Surrogate-model predictions for materials that may not exist (not simulated directly):

Calculations on H1 La1 O1 [P4/nmm, tetragonal] with ML-r2SCAN meta-GGA yield an E_b (hole polaron) of 211 meV.

With ML-r2SCAN meta-GGA, we obtain for Ga6 In1 Ir2 Si12 [P63mc, hexagonal] a volume-specific absorption cross-section σ_abs/V of a small sphere in H₂O (700–1350 nm) of 3.16 μm²/μm³.